Machine-learning estimates, not calculations

With estimated HSE06, we obtain for Li on Cu's site next to Sr on Cu's site in Cu2O (Pn-3m) an E_b for Fermi energy at the valence band edge (positive if bound) of 0.3 eV.

With surrogate HSE06, we obtain for B on Hf's site next to interstitial N in monoclinic HfO2 (P21/c) an E_b for B_{Hf}⁻ + N_{i}⁺ -> (B_{Hf}–N_{i})⁰ (positive if bound) of 2.17 eV.